amorphous Hf69W18Fe13 oxynitride with 12% N was studied in ML-r2SCAN (remark: a learned potential made the glass), where its static dielectric constant equals 18.